Task: estimate the ML-r²SCAN+rVV10 result for glassy W0.96Si0.04O2.96 (remark: a learned potential made the glass).
Answer: formation energy -2.23 eV/atom